{"formula": "V3Fe2Al2", "sg": "R-3m", "xc": "ML-DFT-r2SCAN", "lowest free-carrier plasma energy [eV]": 1.23}
{"formula": "Hf4Ge3Pt6Pb3", "sg": "Immm", "xc": "ML-DFT-r2SCAN", "lowest free-carrier plasma energy [eV]": 1.32}